Source of all values: a machine-learned model estimating the named method's output, not calculations or measurements. Some random noise has been added.

ML-HSE predicts the pair binding energy (positive if bound) for neutral pair from neutral constituents for an Al–S defect pair (Al_Ga–S_O) in InGaZnO4 (P2/m, ordered mixed crystal) to be 0.72 eV.
With ML-r²SCAN, the interface segregation energy for tungsten at an interstitial site at the interface of CuGa2 on Si (111) (remark: an idealized interface) is about -1.84 eV.
For a vacancy of Te next to interstitial Co in zinc-blende CdTe (F-43m), ML-HSE gives the binding energy (positive if they attract) (between neutral defects) as 1.6 eV.
ML-HSE predicts the complex binding energy (energy released on pairing) for neutral pair from neutral constituents for the Al–Zr complex (Al$_{\mathrm{Si}}$–Zr$_{\mathrm{i}}$) in 3C-SiC to be about 3.9 eV.
For the pair binding energy (isolated defects minus complex) for neutral defects of S on As's site next to interstitial Cu in CuAu-I ordered InGaAs2 (P-4m2, an ordered alloy), ML-HSE yields 0.2 eV.
ML-HSE binding energy (positive if they attract) (between neutral defects) for the Ni_Si-Re_Si associate in Si-I: 1.2 eV.
With the ML-HSE functional, the E_bind (neutral pair from neutral constituents, energy cost of separating the pair) for Zrᵢ–Ta_W in 2H-WSe₂ works out to 1.95 eV.
[ML-r²SCAN] The interfacial segregation energy (energy at the preferred interface site, taking the semiconductor interior as zero) for the Pd_i defect at the interface of SiGe (100) with an overlayer of Yb3Si5 (remark: an idealized interface) is about -3.19 eV.
The ML-r²SCAN functional places the interface segregation energy (referenced to the dopant inside the semiconductor, negative if the best interface site attracts it) for beryllium at a site normally held by Si placed at the V3Si-on-Si (110) interface (remark: an idealized interface) at -1.5 eV.
Property: association energy (energy released on pairing) for neutral defects; system: Bi on As's site next to interstitial Hf in cubic BAs (F-43m); ML-HSE value: 0.3 eV.
Based on ML-r²SCAN, the relaxed interfacial work of separation for the Li (110)/B-ended TiB2 (0001) (aluminium diboride structure) interface with a sheet density of 2.5e14 sulfur atoms per cm² (remark: not checked against measurements) is estimated at 3.77 J/m^2.
The ML-r2SCAN+rVV10 functional places the relaxed film-substrate work of separation for Tl (0001) on Mo2C (110) (ζ-Fe2N structure) with chlorine at 1.18 monolayer coverage where the two meet (remark: this method has passed no lab check, and failed one on pairs that react) at 1.3 J/m^2.
This section concerns an interstitial sulfur atom at the SiGe (100) face beneath a layer of a-ScTaO4 (remark: an idealized interface; a learned potential made the glass), whose segregation energy per dopant atom in ML-r²SCAN is about -2.44 eV.
With the ML-r²SCAN functional, the solute segregation energy (energy with the dopant at its preferred interface site less that with it in the semiconductor) for bismuth occupying one Ge site where a-Ga2O3 meets Ge (100) (remark: an idealized interface; a learned potential made the glass) works out to -0.36 eV.
The binding energy of the complex (energy released on pairing) for neutral defects obtained with ML-HSE for a vacancy of Hf next to Zn on Hf's site in HfZrO4 (Pc, an ordered alloy) is about 0.4 eV.
Based on ML-HSE, the E_bind (neutral defects, energy cost of separating the pair) for a missing silicon atom next to a nickel atom occupying a germanium lattice site in zinc-blende SiGe (F4̄3m, no. 216, ordered alloy) is estimated at 1.2 eV.
